Estimated by a model fitted to DFT

Formula & Theory & Remark & W_sep [J m⁻²] \\
\hline
Fm-3m CoSi2(110) on P42/mnm CoGa3(100) & ML-predicted r2SCAN+rVV10 & - & 2.6 \\
Al(111) on BaWO4(001) (scheelite structure) & ML-predicted r2SCAN+rVV10 & this method failed a lab check: a work of adhesion's change between two substrates & 0.6 \\
tetragonal TaO2(101)/MgCu2-type ScNi2(111) interface & ML-predicted r2SCAN+rVV10 & - & 3.1 \\
Pnma MoGe2(001) on P42/mnm SnO2(110) & ML-predicted r2SCAN+rVV10 & this method failed a lab check: work of separation & 2 \\